These calculated values have been blurred a little, so none is exact

monoclinic ZrO2 [P21/c], Sr on Zr's site next to a vacancy of O / approximate HSE06 / ε(−1/0) − Ev: 4.21 eV
zinc-blende InP, Cd_In-Zn_In associate / approximate HSE06 (remark: the host may rearrange around Cd_In–Zn_In(0); Cd_In–Zn_In(-1) may not be converged) / ε(−1/0) − Ev: 0.19 eV
beta-Ga2O3, Va_O-H_i associate / approximate HSE06 (remark: the atom fills the vacancy) / ε(+1/+3) − Ev: 2.31 eV
monoclinic HfO2, F_O-Sc_Hf associate / approximate HSE06 / ε(−1/0) − Ev: 6.05 eV